Values estimated by a neural network for materials that may not exist (not calculations).

With ML-r²SCAN+rVV10, we obtain for rhombohedral Ba2MgSnSe5 (space group R-3, No. 148) a predicted band gap volume deformation potential of -0.22 eV.
Calculations on monoclinic Sc5Ag6Ge2RhAu (space group C2/m, No. 12) with ML-r2SCAN yield a 13 component of the elastic stiffness tensor in Voigt notation of 73 GPa.